compound & space group & theory & me* [m₀] \\
\hline
tetragonal TlIn3Te4 & I422, no. 97 & ML-r2SCAN meta-GGA & 0.267 \\
monoclinic MnSn2Br6 & C2/m, no. 12 & ML-r2SCAN+rVV10 & 0.59 \\